Estimates, from a fitted model

Columns: ML-estimated energy gap [electronvolts]; ML-estimated bulk modulus [GPa]; ML-estimated fusion temperature [K]; ML-estimated Debye temperature [K]; ML-estimated elastic modulus [gigapascals]
K2Tm2Ge3O10 | 4.9 83 1566 402 106
Cd0.7Mg0.3Se | 2.5 51 1408 196 42.1
K1.5Rb0.5RuO3 | 0.78 47.3 1135 274 54
Cs3Ta4.6Nb0.4O14 | 3.7 110 1763 335 154
Nd(CuS)3 | 1.7 76 1423 294 87
MgZn4Te5 (F-43m) | 2.4 47.1 1387 214 53
Al0.99Ga0.01N | 6.1 211 2770 956 321
Al0.57In0.43As | 1.7 70 1386 307 88